At the ML-r2SCAN level, CoSi/CdSe(0001) shows an areal energy density of the interface of 1.8 J/m².
At the ML-r2SCAN+rVV10 level, C7H8CuIN2O (P-1) (remark: without LO-TO splitting) shows a top zone-centre optical mode of 3341 1/cm.
According to ML-r2SCAN+U, Co and Fe on each other's sites in CoFeO$_4$ (C2/m) (charge: 0) has a ΔE for site exchange of a nearby atom pair of 0.0 eV.
At the ML-r2SCAN+rVV10 with HSE06 band edges level, the ZrTe$_2$–1L MoSi$_2$N$_4$ interface (remark: this method failed a lab check) shows a barrier height Φ$_{Bn}$ of 1.4 eV.
According to ML-r2SCAN, NaTmGeO$_4$ (Pnma) has a lattice contribution to the thermal conductivity at 300 K (directional average, single isotope per element, r2SCAN + BTE) of 5 W/mK.
At the ML-r2SCAN level, HfN on Cd2SeTe(001) shows an areal energy density of the interface of 0.7 J/m².
According to ML-r2SCAN+rVV10 with HSE06 band edges, P$\bar{6}$2m SrAs(10$\bar{1}$0) deposited on C2/c BiVO$_4$(010) has a valence-band edge of SrAs above that of BiVO$_4$ of 2.5 eV.
At the ML-r2SCANh level, mercury scandium sulfide (HgSc2S4) (Fd-3m) (remark: without LO-TO splitting) shows a top zone-centre optical mode of 376 1/cm.
At the ML-r2SCAN, averaged at 300 K, over all directions level, MgGeN2 (P41212) shows a direction-averaged hole mass of 1.9 m0.
At the ML-r2SCAN level, the (100) surface of InGa3P3As (Pmn21) shows an E$_{vac}$ − E$_{VBM}$ of 5.4 eV.
According to ML-r2SCAN, Y$_2$ZrTlP$_2$S$_2$ (R$\bar{3}$m) has a predicted band gap of 0.0 eV.
At the ML-r2SCAN+rVV10 level, melt-quenched amorphous Se$_{47}$Te$_{27}$Sb$_{21}$Nb$_5$ (remark: a learned potential made the glass) shows a material density of 5.3 g cm⁻³.
At the ML-r2SCAN with HSE06 band edges level, Nb on Ir's site in CoB2IrO4 (P2/m) (in the growth that favours it most) (remark: further charges may be stable) shows a formation energy (E$_F$ = E$_g$/2) of 3.7 eV.
According to ML-r2SCAN with HSE06 band edges, the point defect Ba$_{\mathrm{Ag}}$ in wurtz-stannite Ag$_2$CdGeS$_4$ (remark: further charges may be stable) has an ε(+/0) − E$_v$ of 1.7 eV.
According to ML-r2SCAN, quasi-harmonic to first order, VGa$_{12}$Al$_6$ (R$\bar{3}$) has a mean linear thermal expansion coefficient at 300 K from r2SCAN of 19 ppm/K.
At the ML-r2SCANh level, HfGaS$_2$ (Cmcm) shows a ΔH$_f$ of -1.3 eV atom⁻¹.